# Approximate values from a learned model for real and hypothetical materials (not first-principles results)

Compound	Space group	Case	Theory	Remark	(+1/0) charge transition level above the VBM [eV]
AuHgCsSe2	Cmme, no. 67	Cl incorporated on the Se sublattice	ML-r2SCAN with HSE06 band edges	further charges may be stable	1.27
Lu2O4	C2/m, no. 12	S incorporated on the O sublattice	ML-r2SCAN with HSE06 band edges	further charges may be stable	1.58
ScSe2	C2/m, no. 12	At incorporated on the Se sublattice	ML-r2SCAN with HSE06 band edges	further charges may be stable	0.84
CdSe	F-43m, no. 216	Ni incorporated on the Cd sublattice	ML-hybrid DFT (HSE06)	further charges may be stable	0.01
CuVO3	R-3	C on O's site	ML-r2SCAN with HSE06 band edges	further charges may be stable	0.68
TaLaO4	C2/c, no. 15	O vacancy	ML-DD-RSH-CAM	further charges may be stable	4.73
HgS	P3221	As on S's site	ML-r2SCAN+rVV10 with HSE06 band edges	further charges may be stable	0.72
GaTlSe2	C222, no. 21	Se self-interstitial	ML-r2SCAN with HSE06 band edges	further charges may be stable	0.30
MgSe	Fm-3m	Cl on Se's site	ML-r2SCAN with HSE06 band edges	further charges may be stable	2.62
Ba3Si2As4	C2/c, no. 15	Sn incorporated on the As sublattice	ML-r2SCAN+rVV10 with HSE06 band edges	further charges may be stable	0.38
W2BaTeO9	P2_1, no. 4	H interstitial	ML-hybrid DFT (HSE06)	further charges may be stable	3.51
LuNbS4	I41/a	S vacancy	ML-DD-RSH-CAM	further charges may be stable	1.68
Ba3BO3P	P6_3/mmc, no. 194	Dy incorporated on the Ba sublattice	ML-r2SCAN with HSE06 band edges	further charges may be stable; 4f levels left out	2.17
Li2BIO6	R3	Si on B's site	ML-DD-RSH-CAM	further charges may be stable	4.72
SnMgN2	I-42d, no. 122	Sb incorporated on the Sn sublattice	ML-r2SCAN with HSE06 band edges	further charges may be stable	2.13
ZnBeSi2As4	I-4, no. 82	As vacancy	ML-hybrid DFT (HSE06)	further charges may be stable	0.50